These calculated values have been blurred a little, so none is exact

With approximate HSE06, we obtain for substitutional magnesium on the silicon sublattice paired with sulfur replacing an oxygen atom in α-quartz SiO2 in P3221 a +2/0 level relative to the VBM of 2.62 eV.

Calculations on Ru_Co bound to a nearest-neighbour Co vacancy in Co in P63/mmc (hcp) with approximate r2SCAN yield a diffusion barrier (in all three dimensions) of 0.68 eV.

With approximate HSE06, we obtain for Ti occupying one Zr site with Si substituting for Zr as its nearest neighbour in m-ZrO2 (remark: some electrons of Si_Zr–Ti_Zr(-2) may be the host's own; some electrons of Si_Zr–Ti_Zr(-3) may be the host's own) a position of the -2/-3 level above the VBM of 5.27 eV.

With approximate r2SCAN, we obtain for As on interstitial sites in the -1 charge state in orthorhombic Si2N2O a migration barrier (along [0 0 1]) of 0.82 eV.

Calculations on the As_N substitutional defect with a single C atom replacing N as its nearest neighbour in wurtzite GaN with approximate HSE06 yield an energy of the 0/-1 transition below the conduction band bottom of 1.37 eV.

With approximate HSE06, we obtain for the first-neighbour pair formed by Si at a site normally held by Al and Sc substituting for Al in 2H-AlN an energy of the +1/0 transition above the valence band top of 5.28 eV.

With approximate HSE06, we obtain for N on O's site next to Zn on Ga's site in β-Ga2O3 a +3/+2 level, VBM-referenced of 1.24 eV.

With approximate HSE06, we obtain for a gallium atom occupying a titanium site next to a hydrogen interstitial in rutile TiO2 in P42/mnm (remark: sensitive to the host's soft mode) a binding energy of the 0 complex of 0.28 eV.

With approximate HSE06, we obtain for carbon on the oxygen site paired with zirconium substituting for indium in bixbyite In2O3 in Ia-3 (remark: the host may rearrange around C_O–Zr_In(+5); C_O–Zr_In(+5) may not be converged; C_O–Zr_In(+2) has rearranged away from the named sites) a transition level above valence band (+5/+2) of 2.26 eV.

With approximate HSE06, we obtain for Al on Ga's site next to Li on Zn's site in InGaZnO4 in P2/m (an ordered alloy) a charge-conserving binding energy for Al_Ga(0) + Li_Zn(-1) → Al_Ga–Li_Zn(-1) of -0.14 eV.

With approximate HSE06, we obtain for Y on the Ge sublattice and substitutional P on the Ge site side by side in alpha-quartz GeO2 in P3121 a position of the +1/0 level above the VBM of 1.1 eV.

Calculations on substitutional C on the Si sublattice paired with Sn replacing a Si atom in silicon with approximate HSE06 yield a binding energy of the 0 complex of 0.66 eV.